ZrSe3 in P21/m, substitutional F impurity at the Se site by ML-r²SCAN+rVV10 with HSE06 band edges (remark: further charges may be stable) -> (0/+1) defect level above the top of the valence band 1.0 eV